Machine-learning estimates, not calculations

P6/mmm YB2(10-11) on P42/mnm TiO2(110); ML-predicted r2SCAN+rVV10 (remark: this method failed a lab check: work of separation); W_sep: 2.26 J/m²
film of Nb2Se3 (10-1) on BaAg5 (11-21); ML-predicted r2SCAN+rVV10; W_sep: 1.01 J/m²
film of K2SiF6 (110) on BaSiN2 (010); ML-predicted r2SCAN+rVV10; W_sep: 0.37 J/m²
Pmn21 Cu2CdSiSe4(110) on P21/c Ba3As14(010); ML-predicted r2SCAN+rVV10; W_sep: 0.56 J/m²
film of Li2S (111) on SnO2 (101); ML-predicted r2SCAN+rVV10; W_sep: 0.92 J/m²
film of hexagonal CuAlO2 (10-10) on InS (100); ML-predicted r2SCAN+rVV10; W_sep: 0.49 J/m²
film of ZrSi2 (021) on Ir (110); ML-predicted r2SCAN+rVV10; W_sep: 5.02 J/m²
P6/mmm HfB2(0001) on R-3m Bi3Se4(0001); ML-predicted r2SCAN+rVV10; W_sep: 3.53 J/m²
film of Ti6Ge5 (011) on CoGa (110); ML-predicted r2SCAN+rVV10; W_sep: 3.24 J/m²
Ir (001)/MoN (10−11) interface; ML-predicted r2SCAN+rVV10 (remark: this method has passed no lab check, and failed one on pairs that react); W_sep: 4.57 J/m²
film of CaI2 (0001) on CuCl (110); ML-predicted r2SCAN+rVV10; W_sep: 0.2 J/m²
P42/mnm MgF2(101) on P-3m1 BaMg2As2(10-11); ML-predicted r2SCAN+rVV10; W_sep: 0.6 J/m²
film of δ-NbN (100) on ZnF2 (100); ML-predicted r2SCAN+rVV10 (remark: this method failed a lab check: work of separation); W_sep: 1.48 J/m²
I4/mcm Mo5Si3(100) on P43212 Y2Ge2O7(001); ML-predicted r2SCAN+rVV10 (remark: this method failed a lab check: work of separation); W_sep: 1.55 J/m²
Pmmn RuB2(100) on P4/nmm LaCuOS(101); ML-predicted r2SCAN+rVV10 (remark: this method failed a lab check: work of separation); W_sep: 1.99 J/m²
film of RuO2 (110) on LaTe (100); ML-predicted r2SCAN+rVV10; W_sep: 3.5 J/m²
film of BaMgF4 (010) on ZnSnP2 (110); ML-predicted r2SCAN+rVV10; W_sep: 0.58 J/m²
film of InBi (001) on BaTe (100); ML-predicted r2SCAN+rVV10 (remark: this method failed a lab check: work of separation); W_sep: 0.39 J/m²
film of BaNb4O6 (001) on V8N (100); ML-predicted r2SCAN+rVV10; W_sep: 2.67 J/m²
film of GaF3 (01-12) on Li2CeP2 (0001); ML-predicted r2SCAN+rVV10; W_sep: 0.72 J/m²
film of WSi2 (001) on Hf5Al3N (10-10); ML-predicted r2SCAN+rVV10; W_sep: 3.56 J/m²
film of NiAl (111) on InP (111)A; ML-predicted r2SCAN+rVV10 (remark: this method failed a lab check: work of separation); W_sep: 2.51 J/m²
Pm-3m NbRh3(110) on Pnma GdGaO3(001); ML-predicted r2SCAN+rVV10 (remark: this method failed a lab check: work of separation); W_sep: 2.72 J/m²
W (110)/rutile-type GeO2 (110) interface; ML-predicted r2SCAN+rVV10 (remark: this method failed a lab check: a work of adhesion's change between two substrates); W_sep: 2.13 J/m²